- Cu<sub>2</sub>Fe<sub>2</sub>Ga<sub>5</sub>Rh<sub>5</sub> (P-62m, no. 189): ML-r²SCAN mean ε2 over 800–2500 nm (interband only, no Drude term) 37.4
- FeLaPt<sub>4</sub>Si<sub>4</sub> (P4mm, no. 99): ML-r²SCAN mean ε2 over 800–2500 nm (interband only, no Drude term) 34.1
- Al<sub>2</sub>Cr (Cmcm, no. 63): ML-r²SCAN mean ε2 over 800–2500 nm (interband only, no Drude term) 27.7
- LiNdSi (P6<sub>3</sub>mc, no. 186): ML-r²SCAN mean ε2 over 800–2500 nm (interband only, no Drude term) 17.8
- CeZn3Cr3InCu8 (P4/mmm): ML-r²SCAN mean ε2 over 800–2500 nm (interband only, no Drude term) 44.7
- CuPdZn (P-62m, no. 189): ML-r²SCAN mean ε2 over 800–2500 nm (interband only, no Drude term) 30.9
- Cu<sub>6</sub>RuV (P4/mmm, no. 123): ML-r²SCAN mean ε2 over 800–2500 nm (interband only, no Drude term) 51.6
- Sc4RuPt3 (P4/mmm): ML-r²SCAN mean ε2 over 800–2500 nm (interband only, no Drude term) 28.3
- Al<sub>7</sub>SbSr<sub>2</sub> (P4mm, no. 99): ML-r²SCAN mean ε2 over 800–2500 nm (interband only, no Drude term) 24.3
- CaGaIrRu (Pmmm, no. 47): ML-r²SCAN mean ε2 over 800–2500 nm (interband only, no Drude term) 28.9
- Au<sub>8</sub>N<sub>8</sub>Sc<sub>3</sub>Y<sub>21</sub> (P-3m1, no. 164): ML-r²SCAN mean ε2 over 800–2500 nm (interband only, no Drude term) 26.5
- Ge<sub>6</sub>Ru<sub>6</sub>V (P6/mmm, no. 191): ML-r²SCAN mean ε2 over 800–2500 nm (interband only, no Drude term) 36.2
- Cu<sub>2</sub>PdZn (Cmc2<sub>1</sub>, no. 36): ML-r²SCAN mean ε2 over 800–2500 nm (interband only, no Drude term) 31.7
- AgCoIr (P3m1, no. 156): ML-r²SCAN mean ε2 over 800–2500 nm (interband only, no Drude term) 60.9
- AlNb<sub>2</sub>Ni<sub>2</sub> (Cmmm, no. 65): ML-r²SCAN mean ε2 over 800–2500 nm (interband only, no Drude term) 39.8
- Ir<sub>6</sub>RuV (P4/mmm, no. 123): ML-r²SCAN mean ε2 over 800–2500 nm (interband only, no Drude term) 77.2
- Ga5Ni4Pd (P4/mmm): ML-r²SCAN mean ε2 over 800–2500 nm (interband only, no Drude term) 6.8
- Ti4PdAg (P4/mmm): ML-r²SCAN mean ε2 over 800–2500 nm (interband only, no Drude term) 37.8
- SrAu2Pd (R-3m): ML-r²SCAN mean ε2 over 800–2500 nm (interband only, no Drude term) 31.2
- ZnIrIn (P-62m): ML-r²SCAN mean ε2 over 800–2500 nm (interband only, no Drude term) 41.0
- Ca<sub>5</sub>Ni<sub>6</sub>Sn (Immm, no. 71): ML-r²SCAN mean ε2 over 800–2500 nm (interband only, no Drude term) 34.3
- Sc2Pd5Au (Pbam): ML-r²SCAN mean ε2 over 800–2500 nm (interband only, no Drude term) 6.5
- Zr4SiN2 (Cmcm): ML-r²SCAN mean ε2 over 800–2500 nm (interband only, no Drude term) 38.9
- AsIrPt (F-43m, no. 216): ML-r²SCAN mean ε2 over 800–2500 nm (interband only, no Drude term) 32.2